Surrogate-model predictions

o-HfO2 (space group Pca21), Be-on-Hf substitution as a nearest neighbour of the Ta_Hf substitutional defect / ML-estimated HSE06 / reaction energy gain for Be_Hf(0) + Ta_Hf(+1) → Be_Hf–Ta_Hf(+1) 0.49 eV
2H-WSe2, C_W-Ti_W complex / surrogate HSE06 / pair binding energy (C_W(0) + Ti_W(0) → C_W–Ti_W(0)) 0.42 eV
zinc-blende AlAs (space group F-43m), C replacing an As atom next to a Fe atom occupying an Al site / ML-predicted HSE06 / binding energy of the -2 complex -0.46 eV
wurtzite ZnO (space group P63mc), nearest-neighbor pair of a C interstitial and an Y_Zn substitution / estimated HSE06 / stabilization energy of the pair in Y_Zn(+1) + C_i(0) → Y_Zn–C_i(+1) 0.28 eV